Estimates for ideal, clean interfaces

[estimated r²SCAN+rVV10] P63/mmc Nb2AlC(0001) on I41/amd BaCu2O2(100) (remark: this method failed a lab check: work of separation): W_sep = 2.06 J m-2
[estimated r²SCAN+rVV10] Pm-3m PrHg(110) on Pnnm FeAs2(010) (remark: this method failed a lab check: work of separation): W_sep = 2 J m-2
[estimated r²SCAN+rVV10] Al (111)–IrO2 (110) interface (remark: this method has passed no lab check, and failed one on pairs that react): W_sep = 3.52 J m-2
[estimated r²SCAN+rVV10] Na(110) on MoSi2(101) (molybdenum disilicide structure) (remark: this method has passed no lab check, and failed one on pairs that react): W_sep = 1.5 J m-2
[estimated r²SCAN+rVV10] fcc Pb (100) grown on cubic ScPd3 (100): W_sep = 2.35 J m-2
[estimated r²SCAN+rVV10] perovskite GdScO3 (100) grown on cubic La2O3 (110): W_sep = 1.47 J m-2
[estimated r²SCAN+rVV10] trigonal Sb2Te (0001) grown on rhombohedral KErTe2 (0001) (remark: this method failed a lab check: work of separation): W_sep = 0.26 J m-2
[estimated r²SCAN+rVV10] monoclinic BiO2 (100) grown on α-SnWO4 (010): W_sep = 2.14 J m-2
[estimated r²SCAN+rVV10] In (101)–LiTaO3 (11−20) interface (remark: this method failed a lab check: a work of adhesion's change between two substrates): W_sep = 0.58 J m-2
[estimated r²SCAN+rVV10] P41212 Ti5Si4(101) on R-3m CuCrO2(1-102) (remark: this method failed a lab check: work of separation): W_sep = 2.15 J m-2
[estimated r²SCAN+rVV10] Im-3m W(100) on P4/nmm BaHCl(001) (remark: this method failed a lab check: work of separation): W_sep = 0.79 J m-2
[estimated r²SCAN+rVV10] K(110) on GeO2(100) (rutile structure) (remark: this method failed a lab check: a work of adhesion's change between two substrates): W_sep = 1.11 J m-2
[estimated r²SCAN+rVV10] Al (111)–Sr2TiO4 (001) interface (remark: this method failed a lab check: a work of adhesion's change between two substrates): W_sep = 1.07 J m-2
[estimated r²SCAN+rVV10] orthorhombic LaYO3 (100) grown on rock-salt MgO (100): W_sep = 0.9 J m-2
[estimated r²SCAN+rVV10] CaCu5-type ThIr5 (0001) grown on trigonal Sc2C (0001): W_sep = 4.65 J m-2
[estimated r²SCAN+rVV10] Im-3m Na(100) on I41/amd MoB(001): W_sep = 1.39 J m-2